Machine-learning estimates for real and hypothetical materials (not first-principles results).

trigonal Ru4SnAl9HfC5 in P3m1 was studied in ML-r2SCAN, where its formation energy with spin-orbit coupling equals -0.33 eV/atom.

Within ML-r2SCAN, monoclinic AlAuTe2 in Cc is found to have a r2SCAN gap without the coupling of 1.36 eV.